Machine-learning estimates, not calculations

{"formula": "Pnma SrSnO3(001) on Fm-3m NaI(110)", "xc": "ML-predicted r²SCAN+rVV10", "interfacial work of separation [J/m^2]": 0.57}
{"formula": "monoclinic Pd7Se2(001)/tetragonal Pd4Se(100) interface", "xc": "ML-predicted r²SCAN+rVV10", "interfacial work of separation [J/m^2]": 2.99}